Estimated by a model fitted to DFT

hexagonal zirconium(0001) on top of hexagonal zinc oxide (0001)A was studied in surrogate r²SCAN+rVV10 (remark: this method failed a lab check: work of separation), where its work of separation equals 4.97 J/m2.
tetragonal Bi₂OS₂(001) on top of cubic lanthanum aluminate (110) was studied in surrogate r²SCAN+rVV10, where its work of separation equals 0.56 J/m2.
Within surrogate r²SCAN+rVV10, orthorhombic chromium tetraboride (101) on top of tetragonal Gd₂BiO₂(001) is found to have a work of separation of 2.87 J/m2.
tetragonal rubidium tetrafluoroaluminate (100) on top of orthorhombic Rb₂PtS₂(011) was studied in surrogate r²SCAN+rVV10, where its work of separation equals 0.38 J/m2.
Within surrogate r²SCAN+rVV10, hexagonal copper(II) sulfide (0001) on top of trigonal IrGe₄(0001) is found to have a work of separation of 1.38 J/m2.
Within surrogate r²SCAN+rVV10, tetragonal Si₃Ge(112) [diamond structure (110)] on top of orthorhombic ZrGeTe₄(010) is found to have a work of separation of 0.78 J/m2.
hexagonal ThNi₂(0001) on top of hexagonal LaCu₂(10-11) was studied in surrogate r²SCAN+rVV10, where its work of separation equals 3.24 J/m2.
tetragonal V₃S(110) on top of cubic rubidium auride (110) was studied in surrogate r²SCAN+rVV10 (remark: this method failed a lab check: work of separation), where its work of separation equals 1.08 J/m2.